amorphous Ge22Sb12Te55Si11 was studied in ML-r2SCAN+rVV10 (remark: a learned potential made the glass), where its ρ equals 5.2 g/cc.
orthorhombic CsRbGeS4 in Cmme, #67 was studied in ML-HSE06, where its predicted bandgap equals 3.1 eV.
Within ML-HSE06, RbCa(CO3)F in P-6c2 is found to have a predicted bandgap of 6.4 eV.
Within ML-r2SCAN with HSE06 band edges, the tin vacancy (V_Sn) in tetragonal Ta2RuTiSn2 in I-42d, #122 (remark: further charges may be stable) is found to have a (0/-1) charge transition level above the VBM of 0.7 eV.
Within ML-r2SCAN+rVV10 with HSE06 band edges, Tl(0001) on GaN(10−10) (wurtzite structure) is found to have an n-type SBH of 1.3 eV.
rhombohedral Ca2Ta3WO12 in R-3m, #166 was studied in ML-HSE06, where its predicted bandgap equals 1.7 eV.
trigonal V2Te7Se24 in P31, #144 was studied in ML-r2SCAN, where its average electron effective mass equals 3 m_0.
Within ML-r2SCAN, cubic Li2MnTl2Se4 in P-43m, #215 is found to have a shear modulus of elasticity of 9 GPa.
The neutral palladium vacancy (V_Pd) in orthorhombic Mg5Sc3ZnPd2 in Pnma, #62 (Pd-rich) was studied in ML-r2SCAN, where its ΔEf equals 2.6 eV.
Within ML-HSE06, monoclinic Zn2Si3O8 in C2/m, #12 is found to have a predicted bandgap of 5.8 eV.
Within ML-PBEsol, orthorhombic Ga4Se3(010) surface in Pnnm, #58 is found to have a valence band maximum below the vacuum level of 5.1 eV.
Within ML-r2SCAN+rVV10 with HSE06 band edges, the Zn(10-10)–monolayer MoSi2N4 interface (remark: this method failed a lab check) is found to have an n-type SBH of 0.6 eV.
Within ML-r2SCAN, monoclinic LaHf6C3(30-1) surface in P21/m, #11 is found to have a surface energy per unit area of 1.6 J m-2.
Within ML-DD-RSH-CAM, a lithium-on-magnesium substitution (Li_Mg) in monoclinic magnesium metagermanate (MgGeO3) in C2/c, #15 (remark: further charges may be stable) is found to have a (0/-1) charge transition level above the VBM of 2.4 eV.
monoclinic Y4TiAl2GeN2O10 in C2, #5 was studied in ML-r2SCAN, where its shear modulus of elasticity equals 94 GPa.
Within ML-r2SCAN, quasi-harmonic to first order, tetragonal BiCeC in P4/nmm, #129 is found to have a r²SCAN orientation-averaged coefficient of linear thermal expansion at room temperature of 13 ppm/°C.
CuAu(101)/AgInO2(01-12) was studied in ML-r2SCAN+rVV10 (remark: this method failed a lab check), where its ideal work of separation equals 1.4 J m-2.
Within ML-HSE06+SOC, the In0.3125Ga0.6875As0.0625P0.9375/ZnSTe (Te content 81.25%) heterojunction, coherently strained to (001)-oriented GaAs (remark: this method failed a lab check) is found to have a band offset CBM(ZnS0.1875Te0.8125) − CBM(In0.3125Ga0.6875As0.0625P0.9375) of 0.3 eV.
N on Se's site in Ga2Se3 in Cc (in the growth that favours it most) was studied in ML-r2SCAN with HSE06 band edges (remark: further charges may be stable), where its formation energy (EF = Eg/2) equals 1.6 eV.
Within ML-r2SCAN, orthorhombic TiTa6Mo5 in Immm, #71 is found to have a predicted bandgap of 0.0 eV.
Within ML-r2SCAN, HfO2 with a FePd metal gate (remark: a learned potential made the glass; this method failed a lab check) is found to have a Φm,eff of 4.6 eV.
Within ML-r2SCAN+rVV10, tetragonal C13H14S2O2 in P-421m, #113 is found to have an average electron effective mass of 6 m_0.
PbTe(111)/LaRhO3(100) was studied in ML-r2SCAN+rVV10 with HSE06 band edges, where its band offset VBM(PbTe) − VBM(LaRhO3) equals 0.8 eV.
tetragonal Nb6RhPd(001) surface in I4/mmm, #139 was studied in ML-r2SCAN, where its E_vac − EF equals 4.1 eV.